Within ML-r2SCAN shifted to the HSE06 gap + spin-orbit coupling, monoclinic ThTl4AgI6Cl9 [No. 5] is found to have a η_max of an ideal 0.5 μm thick solar cell (direct transitions only) of 23.0 %.